Machine-learning estimates, not calculations

1. tetragonal CoPt(101) on a rhombohedral Sr2NBr(0001) substrate: ML-predicted r2SCAN+rVV10 (remark: this method failed a lab check: work of separation) interface separation energy 0.37 J/m2
2. hexagonal NbSi2(0001) on a hexagonal Ho(10-11) substrate: ML-predicted r2SCAN+rVV10 interface separation energy 3.12 J/m2
3. monoclinic NiPS3(001) on a hexagonal GaN(11-20) substrate: ML-predicted r2SCAN+rVV10 interface separation energy 0.42 J/m2
4. CsCl-type TbZn(100) on a rutile RuO2(101) substrate: ML-predicted r2SCAN+rVV10 interface separation energy 5.39 J/m2